These calculated values have been blurred a little, so none is exact.

Approximate HSE | a defect pair of a N-for-O substitution and a F-for-O substitution (N_O–F_O) in anatase TiO2 (I4_1/amd) | metastable (1+/0) charge transition level above the VBM | about 1.43 eV
For O on P's site next to Si on In's site in zinc-blende InP (F-43m), the approximate HSE metastable (2+/1+) charge transition level above the VBM is about 1.23 eV.
[approximate HSE] The metastable (1-/2-) charge transition level above the VBM for a defect pair of an O self-interstitial and a Ti-for-Zr substitution (O_i–Ti_Zr) in monoclinic ZrO2 (P2_1/c) is about 1.37 eV.
If you need the metastable (1-/2-) charge transition level above the VBM for Al on Hf's site next to Sc on Hf's site in monoclinic HfO2 (P21/c), approximate r²SCAN gives 0.48 eV.
We consider a missing Hf atom (V_Hf) in hafnon (HfSiO4), for which the approximate HSE metastable (0/1-) charge transition level above the VBM is 2.19 eV.
Q: What is the approximate HSE metastable (2+/1+) charge transition level above the VBM for a defect pair of a H interstitial defect and a C-for-O substitution (H_i–C_O) in monoclinic ordered Hf0.5Zr0.5O2 (Pc, alloy in an ordered configuration)? A: about 2.30 eV.
The entry for N on O's site next to Si on La's site in hexagonal La2O3 (P-3m1) records the approximate r²SCAN metastable (0/1-) charge transition level above the VBM as about 3.62 eV.
We consider N on O's site next to S on O's site in monoclinic HfO2 (P21/c) (remark: N_O–S_O(+7) has rearranged away from the named sites; N_O–S_O(+7) may not be converged; a level of N_O–S_O may be missing), for which the approximate r²SCAN metastable (7+/6+) charge transition level above the VBM is 2.16 eV.
Property: metastable (5+/4+) charge transition level above the VBM; system: a defect pair of a Ta-for-Sn substitution and a N-for-O substitution (Ta_Sn–N_O) in rutile SnO2; approximate HSE value: about 0.36 eV.
For Ge on Si's site next to interstitial Si in diamond cubic Si (Fd-3m), the metastable (2+/1+) charge transition level above the VBM at the approximate HSE level of theory is about 1.13 eV.
The approximate r²SCAN metastable (2-/3-) charge transition level above the VBM for a missing Zr atom (V_Zr) in baddeleyite (ZrO2) (remark: v_Zr can rearrange into a lower defect) is about 1.33 eV.
With exchange and correlation described by approximate r²SCAN, the metastable (0/1-) charge transition level above the VBM for Cl on O's site next to La on Al's site in α-Al2O3 (R-3c) (remark: Cl_O–La_Al(-1) has rearranged away from the named sites; the host may rearrange around Cl_O–La_Al(-1)) is 6.8 eV.
Approximate HSE predicts the metastable (1+/0) charge transition level above the VBM for Li on Al's site next to Y on Al's site in wurtzite AlN (P63mc) (remark: the host may rearrange around Li_Al–Y_Al(+1)) to be 0.7 eV.
